Machine-learned estimates follow: all values approximate what the named method would give, and none is a calculation or measurement. Some random noise has been added.

Based on ML-r²SCAN, the work of separation (relaxed separated slabs minus the joined interface, per unit area, with the impurity on its preferred side) for the Au(111)/X2 oxyorthosilicate-type Y2SiO5(-111) interface with O at 0.91 monolayer coverage (remark: not checked against measurements) is estimated at 0.32 J/m2.
Question: For Sb(0001) on C-terminated ζ-Fe2N-type W2C(110) with a sheet density of 9.2e14 C atoms per cm² trapped beneath the film (remark: not checked against measurements), what is the relaxed interfacial work of separation in ML-r²SCAN? Answer: 0.0 J/m2.
At the ML-r²SCAN level, the relaxed separation energy per unit area for W(110) on X2 oxyorthosilicate-type Y2SiO5(-111) with 9.2 atoms of B per square nanometre where the two meet (remark: not checked against measurements) is about 1.3 J/m2.
With ML-r²SCAN, the relaxed work of separation (cost per unit area of detaching the film, with the impurity on the more favourable face) for the Re(0001)/TiO2(101) (rutile type) interface after the addition of 1.0e15 atoms/cm² of H (remark: not checked against measurements) is 0.6 J/m2.
The ML-r²SCAN+rVV10 number for the interfacial work of separation (both surfaces relaxed, impurity retained by the one that binds it more strongly) of Au(111) on TiO2-terminated cubic perovskite-type SrTiO3(001) with 6.6e14 S atoms per square centimetre trapped beneath the film (remark: this method failed a lab check: a work of adhesion's change between two substrates) is 0.7 J/m2.
Within ML-r²SCAN+rVV10, the work of separation (relaxed separated slabs minus the joined interface, per unit area, with the impurity on its preferred side) for Si-terminated X1 oxyorthosilicate-type La2SiO5(010) covered first with Cr at 0.50 monolayer coverage and then with CuAu(101) (remark: this method failed a lab check: a work of adhesion's change between two substrates) comes to 1.65 J/m2.
Q: What is the ML-r²SCAN work of separation (relaxed separated slabs minus the joined interface, per unit area, with the impurity on its preferred side) for a layer of Re(0001) on a substrate of wurtzite-type AlN(11-20) with 3.7 atoms of S per square nanometre sandwiched between them (remark: not checked against measurements)? A: 0.19 J/m2.
In ML-r²SCAN+rVV10, the relaxed separation work (lower of the values for leaving the impurity on the film or on the substrate) associated with Zn(0001) bonded to β-YF3-type YF3(010) with 0.20 ML of S in between (remark: this method failed a lab check: a work of adhesion's change between two substrates) is about 0.3 J/m2.
Next is an interface holding S at a coverage of 1/4 ML between In(101) and ZrO2(210) (polar orthorhombic hafnia type) (remark: not checked against measurements), where ML-r²SCAN puts the work of separation at 0.78 J/m2.
